La3Ag (Pm-3n) was studied in ML-DFT-r2SCAN, where its plasma frequency equals 3.2 eV. Within ML-r2SCAN+rVV10, CaAgSb (0 0 1) (Pnma) (from the bulk band edges) is found to have an ionization energy of 3.0 eV. Within ML-DFT-r2SCAN, a-HfO2 with a TaY overlayer, with 4.5 O/nm² at the interface (remark: a learned potential made the glass) is found to have a unrelaxed work of separation of 3.6 J/m². Within ML-r2SCAN, with HSE06's ε∞, CsS2IO8 (P-421c) is found to have a static dielectric constant of 9. Ti3O(0001) on YCuS2(100), coincidence cell 2 was studied in ML-r2SCAN+rVV10 with HSE06 band edges (remark: this method failed a lab check), where its electron barrier equals 0.6 eV. GaAs(100)/ScNiSb(100) was studied in ML-r2SCAN+rVV10 with HSE06 band edges, where its valence offset (film less substrate) equals -0.4 eV. Within ML-HSE06 + spin-orbit coupling, the In0.75Al0.25As0.4375P0.5625/InAs1−xPx (x = 0.5625) interface grown on InP(001) (remark: this method failed a lab check) is found to have a hole barrier from the first layer into the second of -0.2 eV. A neutral O vacancy in Li4Mn3Ti5O16 (Pm) (O-rich) was studied in ML-r2SCAN+U, where its formation energy equals 3.2 eV. Nb2Co3Sn (Pm) was studied in ML-DFT-r2SCAN, where its bulk modulus equals 169 GPa. Zr2TiGaPtRh (I-42m) was studied in ML-DFT-HSE06, where its estimated band gap equals 0.0 eV. Within ML-DFT-r2SCAN, non-crystalline Nb15Mo6Ge79 (remark: a learned potential made the glass) is found to have a formation energy of 0.2 eV/atom. Within ML-HSE06 + spin-orbit coupling, the InxGa1−xAs (x = 0.25)/In0.6875Ga0.3125As0.75Sb0.25 interface grown on AlAs(110) (remark: this method failed a lab check) is found to have an electron barrier from the first layer into the second of -0.2 eV.